Surrogate-model predictions

surrogate HSE run on monoclinic hafnium oxide (P2_1/c), pair made of a Mg substitutional on Hf and a Na substitutional on Hf (remark: shallow levels aren't counted) finished: (3−/5−) CTL above the VBM = 2.46 eV